Crystal  Symmetry  Theory  Remark  Result
InGaAs (In fraction 0.5)–GaAsSb (Sb fraction 0.75) heterointerface, (110) orientation, at the in-plane lattice constant of InP  -  ML-HSE06 + SOC  this method failed a lab check  ΔEv (In0.5Ga0.5As relative to GaAs0.25Sb0.75) -0.65 eV
monoclinic AlGa2P3  Cc  ML-r²SCAN  -  modulus of rigidity 55 GPa